Estimates, from a fitted model

Columns: ML-estimated static dielectric constant; ML-estimated Debye temperature [kelvin]; ML-estimated band gap E_g [eV]; ML-estimated polycrystalline bulk modulus [GPa]
Sn2Ga3Cd2SbP6 13.8 311 1.36 71
SeO 8.1 189 3.07 18.6
Tl0.88Si0.12Se 23.6 115 1.15 22.6
Fe0.75Co0.25O2 18.2 501 0.86 133
FeSF 11.0 362 1.77 66
Ba2SbY0.25Yb0.75Bi0.036O6.05 21.6 402 3.58 132
VTiSmO6 (space group Pnma) 21.7 457 2.74 120
VTiLaO6 21.5 429 2.91 108
Tl3SbSe3 34.2 107 1.26 19.2
Er3Yb2LaCa5O14 19.1 426 4.12 121
Pt9Gd2BaCs6S16 10.5 158 1.69 31.7
Mg2Ga2Te5 11.8 189 1.64 31.5
Na1.28Ag0.72MoO4 (space group Fd-3m) 8.3 283 3.42 55
Rb3V5S1.4O12.6 8.9 322 1.43 44.4
MoCsAsSe5 12.5 142 1.38 15.7
LiMg0.8Zn0.2PO4 7.3 660 7.58 99
ordered In0.5Ga0.5O2 11.3 471 3.44 187
AgHg3NbO6 (space group R-3c) 17.3 184 2.50 77
CeAg2As2O8 11.2 280 2.32 72
Zn3SrSb2O9 14.0 422 3.51 138
Zn2ErO5 11.4 406 3.74 143
SrSbPO 16.8 239 0.98 46.3
La0.7Sr0.3CoO3 23.7 447 0.67 150
Zn3YP3 18.6 378 0.81 74
KI0.02F0.98 (space group Fm-3m) 5.3 323 9.91 30.9
Si3Bi2O9 9.0 388 4.75 56
V2KO5 9.3 348 0.75 38.4
ZnSr2O6S 13.1 410 5.57 110
Zn3GeO10P2 (space group P2_1/m) 8.1 448 5.44 87
Cs2HOF 9.1 151 5.18 19.5
Dy0.95Pr0.05GdO3 20.5 399 5.55 151
Y0.5Bi0.5VS4 21.3 249 1.08 42.7